# Estimates from a network trained on simulations (not first-principles results)

When PbLaMnTiO₆ [Pc] is calculated with ML-r²SCAN+U, the E(VB) − E(VB−1) in the spin channel of the valence-band maximum is 0.046 eV.
When Pt8Bi [I4/mmm] is calculated with ML-DFT-r2SCAN, the elastic stiffness constant C44 is 53.5 GPa.